Crystal, Symmetry, Theory, Formation energy from the elements [eV atom⁻¹]
Y16PtAl11, Cmcm, ML-r2SCAN, -0.48
YInTe₂, "Amm2, orthorhombic", ML-r2SCAN+rVV10, -1.14
MgLaC4, P4/mmm, ML-r2SCAN, -0.05
Ba24Nb15SbO64, R3m, ML-r2SCAN, -3.14
ordered Cs₀.₅Na₀.₅I, "R-3m, rhombohedral", ML-r2SCAN+rVV10, -1.60
ScAsF₈, "Pa-3, cubic", ML-r2SCAN, -3.03
RaSbF₆, "C2/m, monoclinic", ML-r2SCAN, -3.07
InSnSiBr₃, "P3m1, trigonal", ML-r2SCAN+rVV10, -0.57
KTaV₂O₈, "Pnma, orthorhombic", ML-r2SCAN, -2.73
CaCoGe₃, "Cmmm, orthorhombic", ML-r2SCAN, -0.32
BaRu₄Se₁₂, "P2/m, monoclinic", ML-r2SCAN, -0.63
Y₂Zr₃U₆Al₃Ir₂, "R-3m, rhombohedral", ML-r2SCAN, -0.33
CuBeAlSi₂S₇, "P3₁, trigonal", ML-r2SCAN, -0.82
TlZr3CON2, P4/mmm, ML-r2SCAN, -1.63
RbAuPuTe₃, "Cmcm, orthorhombic", ML-r2SCAN+rVV10, -1.00
Rb₄CdSbAs, "R3m, rhombohedral", ML-r2SCAN, -0.52
ordered ScSe₀.₇₅S₀.₂₅, "Cmmm, orthorhombic", ML-rev-vdW-DF2, -1.82
Th₃Cr₄N₁₂, "Im-3, cubic", ML-r2SCAN, -0.88
Mg₃RhIn, "C2/m, monoclinic", ML-r2SCAN, -0.32
Au2SnF8, P-1, ML-r2SCAN+rVV10, -1.74
Sr₂TmInSe₅, "P2₁, monoclinic", ML-r2SCAN, -1.85
Hf₃AlCN, "P-3m1, trigonal", ML-vdW-DF-cx, -1.14
ZrIn₄Ga₃Ir₂, "P-1, triclinic", ML-r2SCAN, -0.34
Mg₂FeIr₂, "P4/nmm, tetragonal", ML-r2SCAN, -0.26